Learned estimates of DFT results for real and hypothetical materials (not first-principles results).

amorphous Al65Y14Se12Sc9 oxide / ML-DFT-HSE06 (remark: a learned potential made the glass) / estimated band gap Eg including band-tail states: 5.04 eV
a-Al0.69Si0.31O0.898N0.505 / ML-DFT-r2SCAN (remark: a learned potential made the glass) / estimated band gap Eg including band-tail states: 3.26 eV
amorphous Ge20S56Se24 / ML-DFT-HSE06 (remark: a learned potential made the glass) / estimated Eg excluding tail states: 2.89 eV
amorphous La43Sb41Ti16 oxide / ML-DFT-HSE06 (remark: a learned potential made the glass) / estimated band gap Eg including band-tail states: 4.40 eV
a-Ge0.54Ti0.46O1.042N0.639 / ML-DFT-HSE06 (remark: a learned potential made the glass) / estimated band gap Eg including band-tail states: 3.01 eV
a-(SiO2)0.974(Y2O3)0.026 / ML-DFT-r2SCAN (remark: a learned potential made the glass) / estimated band gap Eg including band-tail states: 5.18 eV
a-(TeO2)0.883(Ta2O5)0.117 / ML-DFT-HSE06 (remark: a learned potential made the glass) / estimated band gap Eg including band-tail states: 3.45 eV
a-Mg0.58Ge0.34Ta0.08O0.824N0.424 / ML-DFT-HSE06 (remark: a learned potential made the glass) / estimated band gap Eg including band-tail states: 3.64 eV